Estimates for ideal, clean interfaces

ML-r2SCAN+rVV10 gives Cmcm LaRh(010) on I41/amd Sn(100) an interface separation energy of 1.7 J m-2.
ML-r2SCAN+rVV10 predicts that cubic YRh2(111) grown on cubic VRh3(100) has an interface separation energy of 4 J m-2.
ML-r2SCAN+rVV10 predicts that cubic LiTl(110) grown on rhombohedral RbTmO2(10-14) (remark: this method failed a lab check: work of separation) has an interface separation energy of 0.8 J m-2.
ML-r2SCAN+rVV10 gives tetragonal LaCuOSe(100) grown on cubic Na2Te(110) an interface separation energy of 0.6 J m-2.
ML-r2SCAN+rVV10 predicts that hexagonal BaAgSb(10-10) grown on hexagonal GaS(0001) has an interface separation energy of 0.5 J m-2.
ML-r2SCAN+rVV10 predicts that cubic Pd(110) grown on hexagonal YCu5(11-21) has an interface separation energy of 3.9 J m-2.
ML-r2SCAN+rVV10 gives cubic Ti3AlC(110) grown on SiC(110) [F-43m] (remark: this method failed a lab check: work of separation) an interface separation energy of 4.9 J m-2.
ML-r2SCAN+rVV10 predicts that I-42m Cu2CdSiTe4(110) on Pm-3m BaSnO3(110) has an interface separation energy of 0.8 J m-2.